We used a machine-learned model to estimate what the named method would give for every value below; these are not calculations or measurements. Some random noise has been added.

If estimated HSE06 is used for the complex formed when an interstitial Cr atom joins a dopant-vacancy complex of composition In3V in silicon, the resulting attachment energy (one extra neutral interstitial joining a neutral cluster, positive if bound) is about 1.7 eV.
With the estimated r2SCAN functional, the bulk-to-interface transfer energy (dopant energy at the best interface site minus that in the semiconductor) for an interface between amorphous Ti0.8B0.2O1.63N0.18 and SiGe(001) containing the Cr interstitial (remark: an idealized interface; a learned potential made the glass) works out to -0.1 eV.
With estimated HSE06, the binding energy for the nearest-neighbour configuration of interstitial Cl and a substitutional Sr atom in germanium (remark: all defects neutral) is about 2.27 eV.
In the estimated r2SCAN+rVV10 description of the Rh(111)-on-Ti-ended Ti3SiC2(0001) (312 MAX structure) interface carrying 1/3 ML of S (remark: this method has passed no lab check, and failed one on pairs that react), the interfacial work of separation is 2.1 J/m2.
Entry for interstitial Fe at the boundary between Si(001) and a film of amorphous SiO1.22N0.52 (remark: an idealized interface; a learned potential made the glass): estimated r2SCAN segregation energy (negative when the best interface site is more stable than a site inside the semiconductor) = -0.1 eV.
